ML-r²SCAN predicts that titanium containing dissolved thallium at 750 kelvin has a free energy of grain boundary segregation of -0.33 eV.
ML-r²SCAN predicts that copper containing dissolved tin at 500 kelvin has a free energy of grain boundary segregation of -0.62 eV.
ML-r²SCAN predicts that silver containing dissolved zinc at 600 kelvin has a free energy of grain boundary segregation of -0.14 eV.
ML-r²SCAN gives gold containing dissolved palladium at 400 kelvin a free energy of grain boundary segregation of -0.05 eV.
ML-r²SCAN predicts that Li in Pt at 650 K has a free energy of grain boundary segregation of 0.02 eV.
ML-r²SCAN gives aluminum containing dissolved nitrogen at 400 kelvin a free energy of grain boundary segregation of -0.41 eV.
ML-r²SCAN predicts that silver containing dissolved bismuth at 700 kelvin has a free energy of grain boundary segregation of -0.32 eV.
ML-r²SCAN gives S in Ta at 900 K a free energy of grain boundary segregation of -2.29 eV.
ML-r²SCAN gives copper containing dissolved lithium at 850 kelvin a free energy of grain boundary segregation of -0.23 eV.
ML-r²SCAN gives titanium containing dissolved rhenium at 700 kelvin a free energy of grain boundary segregation of -0.44 eV.
ML-r²SCAN predicts that ruthenium containing dissolved potassium at 600 kelvin has a free energy of grain boundary segregation of -1.73 eV.
ML-r²SCAN predicts that tantalum containing dissolved hydrogen at 550 kelvin has a free energy of grain boundary segregation of -0.62 eV.
ML-r²SCAN predicts that Ir in Ru at 650 K has a free energy of grain boundary segregation of -0.16 eV.
ML-r²SCAN gives platinum containing dissolved calcium at 450 kelvin a free energy of grain boundary segregation of -0.89 eV.
ML-r²SCAN predicts that Te in Ti at 550 K has a free energy of grain boundary segregation of -0.45 eV.
ML-r²SCAN predicts that In in Ag at 850 K has a free energy of grain boundary segregation of -0.11 eV.
ML-r²SCAN predicts that Ru in Al at 500 K has a free energy of grain boundary segregation of -0.48 eV.
ML-r²SCAN predicts that Rh in Cu at 500 K has a free energy of grain boundary segregation of -0.13 eV.
ML-r²SCAN gives Hg in Al at 400 K a free energy of grain boundary segregation of -0.46 eV.
ML-r²SCAN gives platinum containing dissolved hydrogen at 550 kelvin a free energy of grain boundary segregation of -0.14 eV.
ML-r²SCAN predicts that Ba in Pt at 700 K has a free energy of grain boundary segregation of -1.94 eV.
ML-r²SCAN predicts that ruthenium containing dissolved antimony at 800 kelvin has a free energy of grain boundary segregation of -0.76 eV.
ML-r²SCAN gives Pd in Ta at 450 K a free energy of grain boundary segregation of -0.56 eV.
ML-r²SCAN gives nickel containing dissolved nitrogen at 750 kelvin a free energy of grain boundary segregation of -0.82 eV.